Estimated by a model fitted to DFT

Within ML-predicted r2SCAN+rVV10, the fluorite-type PrH2(110)/orthorhombic Ge2ON2(110) interface (remark: this method failed a lab check: work of separation) is found to have a work of interfacial separation of 2.44 J/m².
Within ML-predicted r2SCAN+rVV10, the trigonal Ti3O(10-11)/pyroxene-type BiGaO3(001) interface (remark: this method failed a lab check: work of separation) is found to have a work of interfacial separation of 3.06 J/m².
Fm-3m LaS(100) on P63/mmc SrCuAs(10-10) was studied in ML-predicted r2SCAN+rVV10 (remark: this method failed a lab check: work of separation), where its work of interfacial separation equals 1.12 J/m².
P63/mmc Zn(10-10) on Pm-3m PrHg(100) was studied in ML-predicted r2SCAN+rVV10, where its work of interfacial separation equals 2.13 J/m².
P-6m2 MoC(10-11) on Fm-3m HgF2(110) was studied in ML-predicted r2SCAN+rVV10 (remark: this method failed a lab check: work of separation), where its work of interfacial separation equals 2.91 J/m².
the orthorhombic BaB2Se6(001)/orthorhombic Sc2Se3(001) interface was studied in ML-predicted r2SCAN+rVV10, where its work of interfacial separation equals 0.45 J/m².
Within ML-predicted r2SCAN+rVV10, P6/mmm ZrB2(10-11) on F-43m GaAs(110) (remark: this method failed a lab check: work of separation) is found to have a work of interfacial separation of 1.69 J/m².
the cubic SrPd2(110)/cubic Laves phase ZrW2(110) interface was studied in ML-predicted r2SCAN+rVV10, where its work of interfacial separation equals 4.13 J/m².
the Pu2C3-type Y2C3(100)/L21 Co2FeGa(100) interface was studied in ML-predicted r2SCAN+rVV10, where its work of interfacial separation equals 2.82 J/m².
Within ML-predicted r2SCAN+rVV10, the cubic BaNbO3(100)/orthorhombic K2PtS2(001) interface (remark: this method failed a lab check: work of separation) is found to have a work of interfacial separation of 0.46 J/m².
Within ML-predicted r2SCAN+rVV10, Pnnm NiSb2(010) on I41md NbAs(001) is found to have a work of interfacial separation of 2.7 J/m².
Within ML-predicted r2SCAN+rVV10, Ni(111) on B-ended Ta2B(001) (CuAl2 structure) (remark: this method has passed no lab check, and failed one on pairs that react) is found to have a work of separation (WoS) of 4.76 J/m².
the cubic Ca(100)/orthorhombic Bi2TeO5(100) interface was studied in ML-predicted r2SCAN+rVV10 (remark: this method failed a lab check: work of separation), where its work of interfacial separation equals 1.63 J/m².
Within ML-predicted r2SCAN+rVV10, the cubic Sr3SnO(110)/monoclinic Cu2SiS3(010) interface (remark: this method failed a lab check: work of separation) is found to have a work of interfacial separation of 1.49 J/m².
Within ML-predicted r2SCAN+rVV10, the α-Pt2Si(101)/hexagonal GaS(0001) interface (remark: this method failed a lab check: work of separation) is found to have a work of interfacial separation of 0.52 J/m².
Within ML-predicted r2SCAN+rVV10, Pm-3m Ba3SnO(111) on R-3m CdCl2(0001) (remark: this method failed a lab check: work of separation) is found to have a work of interfacial separation of 1.16 J/m².